# Values estimated by a neural network

According to ML-r²SCAN, Ce$_{2}$Ni$_{2}$Sb in Immm has a shear modulus of 25 GPa.